Learned estimates of DFT results for possibly hypothetical materials (not calculations):

compound & space group & system & theory & result \\
\hline
Au4Al & I4/m & - & ML-DFT-r2SCAN & interband imaginary permittivity ε″ at 1 eV 27.1 \\
monoclinic ScPaSe$_4$ & C2/m & calculated at 300 K & ML-r²SCAN+rVV10 & κ-weighted median phonon speed 2.01 km s⁻¹ \\